formula	method	remark	work of separation [J/m²]
film of W(110) on SnO2(101)	ML-r2SCAN+rVV10	this method failed a lab check	3.67
film of Ru(0001) on Si2N2O(010)	ML-r2SCAN+rVV10	this method failed a lab check	2.50
film of Rh(001) on LaInO3(001)	ML-r2SCAN+rVV10	this method failed a lab check	2.17
film of Pb(001) on CoSi2(110)	ML-r2SCAN+rVV10	this method failed a lab check	1.51
film of Ba(110) on BeO(11−20)	ML-r2SCAN+rVV10	this method failed a lab check	0.51
film of Bi(0001) on Li3PO4(010)	ML-r2SCAN+rVV10	this method failed a lab check	0.24
film of Ir(001) on Y2Si2O7(111)	ML-r2SCAN+rVV10	this method failed a lab check	1.29
film of Re(0001) on TeO2(101)	ML-r2SCAN+rVV10	this method failed a lab check	1.72
Ba(110) on TiB(210) (FeB structure)	ML-r2SCAN+rVV10	this method failed a lab check	1.77
film of Os(0001) on N-ended Ti3AlN(111)	ML-r2SCAN+rVV10	this method failed a lab check	4.77
film of NiAl(110) on BaSO4(001)	ML-r2SCAN+rVV10	this method failed a lab check	0.45
film of Rh(111) on TiC(001)	ML-r2SCAN+rVV10	this method failed a lab check	3.74
Y(0001) on Mo-ended MoC(0001) (tungsten carbide structure)	ML-r2SCAN+rVV10	this method failed a lab check	3.22
film of NiAl(110) on ZrSi(111)	ML-r2SCAN+rVV10	this method failed a lab check	2.78
film of Li(110) on Pb-ended PbTiO3(100)	ML-r2SCAN+rVV10	this method failed a lab check	1.06
film of Pt(001) on KBr(001)	ML-r2SCAN+rVV10	this method failed a lab check	0.63